Surrogate-model predictions

We ran surrogate r2SCAN+rVV10 on rhombohedral copper indium oxide (11-20)/rhombohedral copper aluminum oxide (01-12) and found that its ideal work of separation (W_sep) is 1.13 J/m2. When Pm-3m YZn(100) on P63/mmc Er(0001) is calculated with surrogate r2SCAN+rVV10, the ideal work of separation (W_sep) is 2.69 J/m2. When cubic YZn(100)/B2 TbZn(100) is calculated with surrogate r2SCAN+rVV10, the ideal work of separation (W_sep) is 3.14 J/m2. We ran surrogate r2SCAN+rVV10 on orthorhombic platinum silicide (100)/tetragonal terbium phosphate (100) (remark: this method failed a lab check: work of separation) and found that its ideal work of separation (W_sep) is 1.3 J/m2. We ran surrogate r2SCAN+rVV10 on tetragonal tin monoxide (001)/rhombohedral lanthanum aluminate (01-12) and found that its ideal work of separation (W_sep) is 0.56 J/m2. When R-3 ZnTiO3(0001) on R-3c Ga2O3(0001) is calculated with surrogate r2SCAN+rVV10, the ideal work of separation (W_sep) is 2.58 J/m2. We ran surrogate r2SCAN+rVV10 on pyrochlore bismuth iridate (100)/orthorhombic Gd3NbO7(010) (remark: this method failed a lab check: work of separation) and found that its ideal work of separation (W_sep) is 1.58 J/m2. We ran surrogate r2SCAN+rVV10 on P63/mmc AuSn(10-11) on I4/mmm TaNi2(110) and found that its ideal work of separation (W_sep) is 2.76 J/m2. When hafnium silicate (100) (zircon structure) with a tin(100) overlayer is calculated with surrogate r2SCAN+rVV10 (remark: this method failed a lab check: a work of adhesion's change between two substrates), the separation work is 0.53 J/m2. We ran surrogate r2SCAN+rVV10 on hexagonal ruthenium(0001)/orthorhombic Cu2SnTe3(101) and found that its ideal work of separation (W_sep) is 2.46 J/m2. When orthorhombic LaRh(010)/cubic Ca3SnO(110) is calculated with surrogate r2SCAN+rVV10 (remark: this method failed a lab check: work of separation), the ideal work of separation (W_sep) is 0.9 J/m2. When monoclinic zirconium tritelluride (10-1)/cubic barium oxide (100) is calculated with surrogate r2SCAN+rVV10 (remark: this method failed a lab check: work of separation), the ideal work of separation (W_sep) is 0.6 J/m2.